Within ML-DFT (r2SCAN), Ca5Sb3O12F [P-1, No. 2] is found to have a polaron-renormalized electron effective mass of 0.93 m0.
Within ML-r²SCAN+rVV10 and r²SCAN, Ba3TeSe2 [P-3m1, No. 164] is found to have a polaron-renormalized electron effective mass of 0.59 m0.
Cd2KCsAs2 [P6_3/mmc, No. 194] was studied in ML-r²SCAN+rVV10 and r²SCAN, where its polaron-renormalized electron effective mass equals 0.062 m0.
Within ML-r²SCAN+U+rVV10 and r²SCAN+U, ZnO2 [P6_3mc, No. 186] is found to have a polaron-renormalized electron effective mass of 2.14 m0.
Within ML-DFT (r2SCAN), SrKP3O9 [P-6c2, No. 188] is found to have a polaron-renormalized electron effective mass of 1.09 m0.
Within ML-r²SCAN+rVV10 and r²SCAN, BaAu2GeS4 [I222] is found to have a polaron-renormalized electron effective mass of 0.50 m0.
In2TiSe5 [C2/m] was studied in ML-r²SCAN+rVV10 and r²SCAN, where its polaron-renormalized electron effective mass equals 1.04 m0.
Within ML-r²SCAN+rVV10 and r²SCAN, MgCl2 [R-3m, No. 166] is found to have a polaron-renormalized electron effective mass of 0.56 m0.
Sr4Ti4SeO9F4 [P-1] was studied in ML-DFT (r2SCAN), where its polaron-renormalized electron effective mass equals 3.95 m0.
TiSrCaO4 [I4mm, No. 107] was studied in ML-DFT (r2SCAN), where its polaron-renormalized electron effective mass equals 1.72 m0.
Within ML-r²SCAN+rVV10 and r²SCAN, NpS2I2 [C2/m, No. 12] is found to have a polaron-renormalized electron effective mass of 5.4 m0.
Sr3SI3F [P21/m] was studied in ML-r²SCAN+rVV10 and r²SCAN, where its polaron-renormalized electron effective mass equals 1.09 m0.